Please note that all values here are machine-learned estimates of the indicated method's results, not actual calculations or measurements. Some random noise has been added.

We consider the interface between W(110) and TaN-ended Ta2N(10-11) (ε-Fe2N structure) containing C impurities at 4.2e14 cm⁻² (remark: not checked against measurements), for which the ML-r2SCAN relaxed interfacial work of separation is 3.26 J/m².
The ML-HSE06 binding energy (cost of moving the two defects far apart, all species neutral) for the Ge_N substitutional defect in the first coordination shell of the Zr interstitial in orthorhombic Si2N2O is 4.08 eV.
Here the interstitial-to-cluster binding energy for an extra Pt atom between lattice sites held at the vacancy-dopant cluster Al2V in Ge (Fd-3m) (remark: all defects neutral) is given by ML-HSE06 as 4.0 eV.
The attachment energy (one extra neutral interstitial joining a neutral cluster, positive if bound) for Nb at an interstitial site bound to the dopant-decorated vacancy TeV in germanium, according to ML-HSE06, is 2.48 eV.
Note on the nearest-neighbour configuration of substitutional Se on the N site and Bi substituting for Al in AlN: pair binding strength (energy by which the neutral pair lies below its separate neutral constituents) with ML-HSE06 is -0.2 eV.
ML-HSE06 neutral complex binding energy for a single As atom replacing O and the Fe_i defect on neighbouring sites in rutile TiO2: 1.1 eV.
We report the ML-r2SCAN impurity-modified work of separation for Ag(111) bonded to rock salt-type VN(001) with S at a coverage of 0.42 ML in between (remark: not checked against measurements) as 0.9 J/m2.
For the pair binding energy of one Ni atom in an interstitial position directly beside the Ag interstitial in Cu2O (Pn-3m) (remark: all defects neutral), ML-HSE06 yields 1.51 eV.
ML-HSE06 | a single F interstitial as a nearest neighbour of one Ag atom in an interstitial position in ZrSiO4 (I41/amd) | binding energy (separated minus paired, all defects neutral) | about 4.6 eV
With ML-r2SCAN, the bulk-to-interface segregation energy for substitutional Al on the Si site located at the SiGe(001)/amorphous Al0.6Hf0.4O1.7 boundary (remark: an idealized interface; a learned potential made the glass) is -0.7 eV.
The ML-HSE06 number for the neutral complex binding energy of monolayer MoTe2 containing the H adatom and the H_Mo substitutional defect as nearest neighbours is 1.27 eV.
If you need the binding energy (cost of moving the two defects far apart, all species neutral) for an extra N atom between lattice sites paired with one Te atom in place of a host O atom at nearest-neighbour distance in α-quartz SiO2, ML-HSE06 gives 1.4 eV.
Using ML-HSE06, we find that the binding energy (energy released when two neutral defects form a neutral pair) for germanium containing an extra N atom between lattice sites and substitutional Ta on the Ge site as nearest neighbours is 3.31 eV.
